Estimated by a model fitted to DFT

## ceria (CeO2) (space group Fm-3m), N on O's site next to Zn on Ce's site
estimated HSE06 results
complex binding energy (N_O^{7+} + Zn_Ce^{0} ⇌ (N_O-Zn_Ce)^{7+}, energy released on pairing): 1.88 eV

## ZrO2 (space group P42/nmc), Co diffusing interstitially, tetragonal, neutral charge state
ML-predicted r2SCAN results
migration barrier: 1.43 eV

## alpha-Ge, Li–F defect pair (Li_i–F_Ge)
ML-HSE06 results
remark: shallow levels aren't counted
(0/-) defect level above the top of the valence band: 0.71 eV

## alpha-Al2O3 (space group R-3c), Hf on Al's site next to Nb on Al's site
surrogate HSE06 results
complex binding energy (Hf_Al^{+} + Nb_Al^{0} ⇌ (Hf_Al-Nb_Al)^{+}, energy released on pairing): 0.72 eV

## sinoite (Si2N2O), Fe–C defect pair (Fe_i–C_N)
surrogate HSE06 results
complex binding energy (C_N^{0} + Fe_i^{+} ⇌ (C_N-Fe_i)^{+}, energy released on pairing): 1.13 eV

## alpha-quartz SiO2, Cu–B defect pair (Cu_i–B_Si)
ML-HSE06 results
remark: shallow levels aren't counted
(0/2-) defect level above the top of the valence band: 6.86 eV

## zinc-blende AlAs, Cu–Sn defect pair (Cu_i–Sn_Al)
surrogate HSE06 results
complex binding energy (Fermi level at the conduction band minimum, energy released on pairing): 0.64 eV

## Si-I, N–Ga defect pair (N_i–Ga_Si)
estimated HSE06 results
complex binding energy (Ga_Si^{-} + N_i^{+} ⇌ (Ga_Si-N_i)^{0}, energy released on pairing): 0.93 eV

## GaAs (space group F-43m), Ni diffusing interstitially, zinc-blende, 2+ charge state
surrogate HSE06 results
migration barrier: 0.72 eV

## wurtzite ZnO, Se–As defect pair (SeO–AsO)
ML-HSE06 results
remark: shallow levels aren't counted
(2+/+) defect level below the bottom of the conduction band: 1.98 eV

## YF3 (space group Pnma), W diffusing interstitially, orthorhombic, 1+ charge state
ML-r2SCAN results
migration barrier: 1.55 eV

## 4H-SiC (space group P63mc), Cl–Ba defect pair (ClC–BaSi)
surrogate HSE06 results
remark: shallow levels aren't counted
(3+/2+) defect level above the top of the valence band: 0.19 eV

## HfZrO4 (space group Pc), Y–N defect pair (YHf–NO), ordered alloy phase
ML-HSE06 results
remark: shallow levels aren't counted
(2+/+) defect level above the top of the valence band: 1.85 eV

## 2H-MoS2 (space group P63/mmc), Ge on Mo's site next to a vacancy of S
estimated HSE06 results
complex binding energy (neutral pair from neutral constituents, energy released on pairing): 0.67 eV

## HfO2 (space group Pca21), Cd on Hf's site next to interstitial F
surrogate HSE06 results
remark: shallow levels aren't counted
(0/-) defect level above the top of the valence band: 1 eV

## WSe2 (space group P63/mmc), Zr diffusing interstitially, bulk 2H, 2+ charge state
surrogate HSE06 results
migration barrier: 1.75 eV

## Ga2O3 (space group C2/m), migration of the Ni_Ga–V_Ga pair, β-phase, 4- charge state
surrogate r2SCAN results
migration barrier: 1.83 eV

## alpha-quartz GeO2 (space group P3121), Co–Hf defect pair (Co_i–Hf_Ge)
ML-estimated HSE06 results
remark: shallow levels aren't counted
(2+/+) defect level above the top of the valence band: 2.24 eV

## cubic GaSb, vacancy–F defect pair (VSb–FSb)
ML-predicted HSE06 results
complex binding energy (neutral pair from neutral constituents, energy released on pairing): 0.92 eV

## zinc-blende SiGe (space group F-43m), Bi–Be defect pair (BiGe–BeGe), ordered alloy phase
estimated HSE06 results
complex binding energy (Be_Ge^{2-} + Bi_Ge^{+} ⇌ (Be_Ge-Bi_Ge)^{-}, energy released on pairing): 0.68 eV

## rock-salt MgO, Ni–La defect pair (Ni_i–La_Mg)
ML-estimated HSE06 results
remark: shallow levels aren't counted
(0/-) defect level above the top of the valence band: 6.46 eV

## zinc-blende InP (space group F-43m), N–H defect pair (N_i–H_i)
estimated HSE06 results
complex binding energy (Fermi level in the middle of the gap, energy released on pairing): 1.63 eV

## cubic diamond (C), Fe–P defect pair (Fe_i–P_C)
estimated HSE06 results
remark: shallow levels aren't counted
(2+/+) defect level above the top of the valence band: 2.24 eV

## wurtzite AlN (space group P63mc), Sr on Al's site next to interstitial K
ML-estimated HSE06 results
complex binding energy (neutral pair from neutral constituents, energy released on pairing): 5.24 eV

## bixbyite In2O3, complex formed by interstitial vanadium and a Sn-for-In substitution
ML-predicted HSE06 results
remark: shallow levels aren't counted
(4+/3+) defect level above the top of the valence band: 1.71 eV

## BAs (space group F-43m), Mn diffusing interstitially, zinc-blende, 2+ charge state
ML-HSE06 results
migration barrier: 1.9 eV

## wurtzite BeO, Cr–Co defect pair (Cr_i–Co_i)
ML-estimated HSE06 results
complex binding energy (Co_i^{2+} + Cr_i^{2+} ⇌ (Co_i-Cr_i)^{4+}, energy released on pairing): -2.03 eV

## Cu2O (space group Pn-3m), Zr on Cu's site next to interstitial O
ML-predicted HSE06 results
complex binding energy (Zr_Cu^{+} + O_i^{0} ⇌ (Zr_Cu-O_i)^{+}, energy released on pairing): 0.78 eV

## beta-Si3N4 (space group P63/m), Ag on Si's site next to Ta on Si's site
surrogate HSE06 results
remark: shallow levels aren't counted
(2-/3-) defect level above the top of the valence band: 5.34 eV

## TiN (space group Fm-3m), migration of the W_N–V_N pair, rock-salt
ML-r2SCAN results
migration barrier: 3.87 eV

## wurtzite GaN (space group P63mc), Hf on Ga's site next to Hf on Ga's site
ML-HSE06 results
complex binding energy (neutral pair from neutral constituents, energy released on pairing): -0.17 eV

## cubic GaP, Zn–F defect pair (ZnGa–FP)
ML-estimated HSE06 results
remark: shallow levels aren't counted
(0/-) defect level below the bottom of the conduction band: 0.69 eV